Machine-learning estimates

single-layer GaS in contact with Bi(011̄2); ML-r²SCAN+rVV10 with HSE06 band edges (remark: this method failed a lab check); electron injection barrier 0.62 eV
monolayer antimonene on ZrSiS; ML-r²SCAN+rVV10 with HSE06 band edges (remark: this method failed a lab check); electron injection barrier 1.28 eV
single-layer MoSe₂ in contact with TiN(100); ML-r²SCAN+rVV10 with HSE06 band edges (remark: this method failed a lab check); electron injection barrier 0.21 eV
single-layer α-In₂Se₃ (tetrahedral In down) in contact with Ru(101̄1); ML-r²SCAN+rVV10 with HSE06 band edges (remark: this method failed a lab check); electron injection barrier 0.25 eV
single-layer PtSe₂ in contact with Sb(0001); ML-r²SCAN+rVV10 with HSE06 band edges (remark: this method failed a lab check); electron injection barrier 0.41 eV
monolayer PtSe2 on Al(100); ML-r²SCAN+rVV10 with HSE06 band edges (remark: this method failed a lab check); electron injection barrier 0.94 eV
single-layer ZrS₃ in contact with Al(111); ML-r²SCAN+rVV10 with HSE06 band edges (remark: this method failed a lab check); electron injection barrier 0.08 eV
single-layer ZrS₃ in contact with Co(0001); ML-r²SCAN+rVV10 with HSE06 band edges (remark: this method failed a lab check); electron injection barrier 0.16 eV
single-layer h-BN in contact with As(011̄2); ML-r²SCAN+rVV10 with HSE06 band edges (remark: this method failed a lab check); electron injection barrier 3.27 eV
single-layer GaTe in contact with PtTe₂; ML-r²SCAN+rVV10 with HSE06 band edges (remark: this method failed a lab check); electron injection barrier 0.79 eV
single-layer ZrSe₂ in contact with Ta(100); ML-r²SCAN+rVV10 with HSE06 band edges (remark: this method failed a lab check); electron injection barrier 0.45 eV
single-layer SnSe in contact with Td-WTe₂; ML-r²SCAN+rVV10 with HSE06 band edges (remark: this method failed a lab check); electron injection barrier 1.34 eV
single-layer GeS in contact with Al(111); ML-r²SCAN+rVV10 with HSE06 band edges (remark: this method failed a lab check); electron injection barrier 0.90 eV
monolayer α-In2Se3 (tetrahedral In down) on VTe2; ML-r²SCAN+rVV10 with HSE06 band edges (remark: this method failed a lab check); electron injection barrier 0.87 eV
single-layer MoS₂ in contact with TiS₂; ML-r²SCAN+rVV10 with HSE06 band edges (remark: this method failed a lab check); electron injection barrier 1.61 eV
single-layer α-In₂Se₃ (tetrahedral In down) in contact with NiSi₂(110); ML-r²SCAN+rVV10 with HSE06 band edges (remark: this method failed a lab check); electron injection barrier 0.57 eV
monolayer MoS2 on VSe2; ML-r²SCAN+rVV10 with HSE06 band edges (remark: this method failed a lab check); electron injection barrier 0.99 eV
monolayer GeSe on AuIn2(111); ML-r²SCAN+rVV10 with HSE06 band edges (remark: this method failed a lab check); electron injection barrier 0.81 eV
single-layer ZrNCl in contact with Nb₂CS₂; ML-r²SCAN+rVV10 with HSE06 band edges (remark: this method failed a lab check); electron injection barrier 1.11 eV
single-layer h-BN in contact with Sn(100); ML-r²SCAN+rVV10 with HSE06 band edges (remark: this method failed a lab check); electron injection barrier 2.83 eV
single-layer Sb₂Te₃ in contact with IrTe₂; ML-r²SCAN+rVV10 with HSE06 band edges (remark: this method failed a lab check); electron injection barrier 0.23 eV
single-layer MoTe₂ in contact with VTe₂; ML-r²SCAN+rVV10 with HSE06 band edges (remark: this method failed a lab check); electron injection barrier 1.02 eV
monolayer MoSe2 on W(110); ML-r²SCAN+rVV10 with HSE06 band edges (remark: this method failed a lab check); electron injection barrier 0.80 eV